# Values estimated by a neural network for materials that may not exist

[ML-r2SCAN meta-GGA] Mo3Si on SiGe(001): interfacial energy = 1.48 J/m²
[ML-HSE06 hybrid DFT] RbScCr2O8 (C2/m): predicted electronic band gap = 3.76 eV
[ML-DFT-LDA] USc6C6 (P1): formation energy from the elements = -0.51 eV per atom
[ML-r2SCAN+rVV10] Cu (111)/polar orthorhombic hafnia-structured ZrO2 (110) (remark: this method failed a lab check): reversible work per unit area to separate the interface into two free surfaces = 1.30 J/m²
[ML-r2SCAN+rVV10] Rh (110)–1L-MoSSe (Se side down) interface: ideal work of separation (unrelaxed) = 1.57 J/m²
[ML-HSE06 hybrid DFT] YSc2N3 (Immm): predicted electronic band gap = 0.89 eV
[ML-r2SCAN+rVV10] Sb49Te40Se11 glass (remark: a learned potential made the glass): modulus of elasticity in tension = 22.0 GPa
[ML-r2SCAN meta-GGA] HoSnSi (Pnma): formation energy from the elements = -0.54 eV per atom
[ML-r2SCAN meta-GGA] SmNiPt2 (P4mm): ħω_p (r²SCAN) = 3.97 eV
[ML-r2SCANh] LaMoO4 (P21/c): electronic dielectric constant = 5.06
[ML-r2SCAN meta-GGA] (001) Ca2LaRuO6 surface (P21): ionization potential = 3.82 eV
[ML-r2SCAN+rVV10 with HSE06 band edges] Th2N2Te (101) [I4/mmm] deposited on CaSO4 (100) [Cmcm]: VBM of Th2N2Te relative to CaSO4 = 4.63 eV
[ML-r2SCAN meta-GGA] TlPt on amorphous Al2O3 with 2 O/nm² between them (remark: a learned potential made the glass): work of separation W_sep without relaxation = 1.25 J/m²
[ML-r2SCAN+U] Ir11O18 (P1): conduction-band effective mass = 5.2 m_0
[ML-HSE06+SOC] InSb/In0.3125Al0.6875As0.8125P0.1875 heterojunction (substrate: GaAs(001)) (remark: this method failed a lab check): CBM of In0.3125Al0.6875As0.8125P0.1875 relative to InSb = 0.61 eV
[ML-r2SCAN meta-GGA] Mg2W(CN2)N2 (P-3m1): ε_s = 17.8
[ML-r2SCAN meta-GGA] 37.8GeO2·30.3SiO2·23.8SnO2·8.1Al2O3 glass (remark: a learned potential made the glass): static relative permittivity = 7.14
[ML-r2SCAN meta-GGA] WSc6Re2C9 (P3m1): bulk modulus K = 220 GPa
[ML-r2SCAN+rVV10] C6H12CaO12Se2 (P-1): conduction-band effective mass = 5.0 m_0
[ML-r2SCAN and HSE06] La3ScO6 (Cmc21): electronic dielectric constant = 3.84
[ML-HSE06+SOC] In0.1875Ga0.8125As0.25P0.5625Sb0.1875/Al0.75Ga0.25Sb on GaSb(001) (remark: this method failed a lab check): CBM of Al0.75Ga0.25Sb relative to In0.1875Ga0.8125As0.25P0.5625Sb0.1875 = 0.99 eV
[ML-r2SCAN meta-GGA] (GeO2)0.43(TiO2)0.37(ZrO2)0.2 glass (remark: a learned potential made the glass): static relative permittivity = 14.5
[ML-r2SCAN with hybrid band edges] a-Dy2Zr2O7 on an InAlAs2 substrate (remark: a learned potential made the glass; this method failed a lab check; 4f levels left out): conduction-edge offset (barrier for electrons) = 1.64 eV
[ML-r2SCAN+rVV10 with HSE06 band edges] R-3m CuAlO2(01-12) on P-4m2 InGaSb2(001) [zincblende (100)]: VBM of CuAlO2 relative to InGaSb2 = -2.10 eV